At the ML-r2SCAN+rVV10 with HSE06 band edges level, a Nb₅N₆(101̄0) (P6₃/mcm)/CaGeN₂(001) (I4̄2d) Schottky contact (remark: this method failed a lab check) shows an n-type barrier height of 2.0 eV. At the ML-HSE06 level, tantalum replacing tellurium (TaTe) in RuTe₂ (space group Pnnm) (remark: further charges may be stable) shows an acceptor level (0/−) above Ev of 0.4 eV. According to ML-RPBE, the (010) ordered Ta₀.₅Nb₂.₅Se₄ surface (space group Pm) has a DFT (RPBE) adsorption energy for H* of -0.7 eV. At the ML-r2SCAN level, the (100) TiFe₂Ge surface (space group Fm3̄m) shows a H₂O adsorption energy using the regularized-restored SCAN (r²SCAN) functional of -1.0 eV. At the ML-r2SCAN level, FeK₃O₆ (space group Cmc2₁) shows a K0 of 28 GPa. According to ML-r2SCAN+rVV10, melt-quenched amorphous (Al₂O₃)₀.₃₇₂(TeO₂)₀.₄₀₉(B₂O₃)₀.₀₈₈(SrO)₀.₁₃₁ (remark: a learned potential made the glass) has a ΔEf of -2.5 eV/atom. According to ML-r2SCAN, the (001) Mo₄AlLiO₈ surface (space group Pmc2₁) has an ionization potential of 3.9 eV. According to ML-r2SCAN, TaZnSr₂O₆ (space group P2₁/c) has a K0 of 141 GPa.